Surrogate-model predictions

tetragonal SrTiO3 (space group I4/mcm), Zr on Ti's site next to Zr on Ti's site / ML-estimated HSE / Eb (energy released on pairing) for Zr_Ti^0 + Zr_Ti^0 -> (Zr_Ti–Zr_Ti)^0: -0.15 eV
ZrHfO4 (space group Pc, #7), hafnium vacancy neighboring germanium on the zirconium site, an ordered alloy / ML-HSE / Eb (energy released on pairing) for n-type limit, EF = Ec: -0.7 eV
wurtzite AlN (space group P63mc), vacancy of N next to a vacancy of N / surrogate HSE / Eb (energy released on pairing) for neutral pair from neutral constituents: 1.03 eV
Si, copper interstitial neighboring bismuth at a substitutional site / estimated HSE / Eb (energy released on pairing) for Bi_Si^0 + Cu_i^0 -> (Bi_Si–Cu_i)^0: 0.31 eV
baddeleyite-type HfO2, nitrogen interstitial neighboring boron on the hafnium site / ML-estimated HSE / Eb (energy released on pairing) for B_Hf^- + N_i^3- -> (B_Hf–N_i)^4-: 0.66 eV
4H-SiC (space group P63mc, #186), tungsten on the silicon site neighboring oxygen on the carbon site / ML-estimated HSE / Eb (energy released on pairing) for neutral pair from neutral constituents: 1.79 eV
zinc-blende CdTe (space group F-43m), C on Cd's site next to a vacancy of Cd / ML-estimated HSE / Eb (energy released on pairing) for C_Cd^2+ + V_Cd^0 -> (C_Cd–V_Cd)^2+: 0.45 eV
cubic Y2O3 (space group Ia-3, #206), sodium interstitial neighboring cadmium on the yttrium site / ML-predicted HSE / Eb (energy released on pairing) for Cd_Y^- + Na_i^+ -> (Cd_Y–Na_i)^0: 0.72 eV
monoclinic ZrO2 (space group P21/c), Be on Zr's site next to In on Zr's site / estimated HSE / Eb (energy released on pairing) for neutral pair from neutral constituents: 1.21 eV
rutile SnO2 (space group P42/mnm, #136), rhenium on the tin site neighboring phosphorus on the tin site / ML-predicted HSE / Eb (energy released on pairing) for P_Sn^+ + Re_Sn^3+ -> (P_Sn–Re_Sn)^4+: -0.39 eV
GaN, native gallium interstitial neighboring zirconium on the gallium site / surrogate HSE / Eb (energy released on pairing) for Zr_Ga^+ + Ga_i^+ + e⁻ -> (Zr_Ga–Ga_i)^+: 0.38 eV
alpha-quartz SiO2 (space group P3221), interstitial Cu next to interstitial K / ML-estimated HSE / Eb (energy released on pairing) for neutral pair from neutral constituents: 4.17 eV
corundum (Al2O3), titanium on the aluminum site neighboring lutetium on the aluminum site / ML-predicted HSE / Eb (energy released on pairing) for Lu_Al^+ + Ti_Al^+ -> (Lu_Al–Ti_Al)^2+: -0.17 eV
Ge, lithium interstitial neighboring the hydrogen interstitial / ML-predicted HSE / Eb (energy released on pairing) for EF = Ev + Eg/2: 0.77 eV
2H-MoS2 (space group P63/mmc), Mg on Mo's site next to Mg on Mo's site / ML-predicted HSE / Eb (energy released on pairing) for n-type limit, EF = Ec: -1.34 eV
cubic BAs (space group F-43m, #216), tellurium on the arsenic site neighboring molybdenum on the boron site / estimated HSE / Eb (energy released on pairing) for Mo_B^+ + Te_As^+ -> (Mo_B–Te_As)^2+: -0.26 eV
zircon-type ZrSiO4, tungsten on the silicon site neighboring tin on the silicon site / surrogate HSE / Eb (energy released on pairing) for Sn_Si^2- + W_Si^0 -> (Sn_Si–W_Si)^2-: 0.5 eV
rhombohedral perovskite AlLaO3, tantalum on the aluminum site neighboring magnesium on the aluminum site / ML-estimated HSE / Eb (energy released on pairing) for Mg_Al^- + Ta_Al^2+ -> (Mg_Al–Ta_Al)^+: 0.42 eV
ZnTe (space group F-43m), In on Zn's site next to Sb on Zn's site / ML-estimated HSE / Eb (energy released on pairing) for In_Zn^+ + Sb_Zn^+ -> (In_Zn–Sb_Zn)^2+: -0.18 eV
h-BN, scandium on the boron site neighboring carbon on the boron site / estimated HSE / Eb (energy released on pairing) for p-type limit, EF = Ev: 0.56 eV
monoclinic Ga2O3, strontium on the gallium site neighboring lithium on the gallium site / ML-estimated HSE / Eb (energy released on pairing) for Li_Ga^2- + Sr_Ga^- -> (Li_Ga–Sr_Ga)^3-: -0.6 eV
ZnO, chlorine interstitial neighboring phosphorus on the zinc site / estimated HSE / Eb (energy released on pairing) for neutral pair from neutral constituents: 0.09 eV
anatase TiO2, zinc on the titanium site neighboring iron on the titanium site / estimated HSE / Eb (energy released on pairing) for Fe_Ti^- + Zn_Ti^2- -> (Fe_Ti–Zn_Ti)^3-: -0.14 eV
AlAs, tantalum on the aluminum site neighboring selenium on the arsenic site / estimated HSE / Eb (energy released on pairing) for Se_As^+ + Ta_Al^2+ -> (Se_As–Ta_Al)^3+: -0.94 eV